Surrogate-model predictions

With surrogate HSE, we obtain for a substitutional sodium impurity at the hafnium site adjacent to a substitutional rhenium impurity at the hafnium site in m-HfO2 an Eb for EF = Ev + Eg/2 (energy cost of separating the pair) of 1.4 eV. Calculations on Be on Ga's site next to Sr on Ga's site in wurtzite GaN (P63mc) with ML-estimated HSE (remark: shallow levels aren't counted) yield a transition level ε(0/+) measured from the VBM of 0.37 eV. With ML-predicted HSE, we obtain for a substitutional carbon impurity at the silicon site adjacent to a substitutional gallium impurity at the oxygen site in α-quartz SiO2 (P3221) an Eb for C_Si (q = -2) + Ga_O (q = -1) -> (C_Si-Ga_O) (q = -3) (energy cost of separating the pair) of 2.12 eV. Calculations on a substitutional carbon atom adjacent to a substitutional phosphorus atom in c-Si with ML-predicted HSE (remark: shallow levels aren't counted) yield a transition level ε(-/0) measured down from the CBM of 0.25 eV. With ML-HSE, we obtain for a substitutional carbon impurity at the oxygen site adjacent to the vanadium interstitial in α-Al2O3 (remark: shallow levels aren't counted) a transition level ε(+/2+) measured from the VBM of 3.2 eV. With ML-HSE, we obtain for a substitutional germanium impurity at the boron site adjacent to a boron self-interstitial in BN (F-43m) (remark: shallow levels aren't counted) a transition level ε(-/0) measured from the VBM of 4.61 eV. Calculations on interstitial C next to interstitial Ni in 4H-SiC (P63mc) with ML-predicted HSE yield an Eb for EF = Ev + Eg/2 (energy cost of separating the pair) of 1.6 eV. With surrogate r²SCAN, we obtain for migration of the titanium interstitial in zinc-blende BAs (F-43m) (q=+4) a migration barrier of 2.84 eV. Calculations on a substitutional rhenium impurity at the aluminum site adjacent to a substitutional antimony impurity at the aluminum site in wurtzite AlN (P63mc) with ML-HSE (remark: shallow levels aren't counted) yield a transition level ε(2-/-) measured from the VBM of 5.37 eV. With ML-estimated HSE, we obtain for a substitutional fluorine impurity at the oxygen site adjacent to a substitutional selenium impurity at the oxygen site in m-ZrO2 (remark: shallow levels aren't counted) a transition level ε(-/0) measured down from the CBM of 0.1 eV. With surrogate HSE, we obtain for O on C's site next to interstitial Cr in C (Fd-3m) an Eb for O_C (q = -1) + Cr_i (q = 0) -> (O_C-Cr_i) (q = -1) (energy cost of separating the pair) of 5.66 eV. Calculations on Cd on In's site next to interstitial vanadium (V, which isn't a vacancy) in zinc-blende InP (F-43m) with ML-HSE yield an Eb for Cd_In (q = -1) + vanadium_i (q = +1) -> (Cd_In-vanadium_i) (q = 0) (energy cost of separating the pair) of 0.6 eV. Calculations on Ga on Hf's site next to interstitial Li in HfZrO4 (Pc) (an ordered alloy) with ML-predicted HSE yield an Eb for Fermi level at the host's own trapped hole's level (energy cost of separating the pair) of 0.27 eV.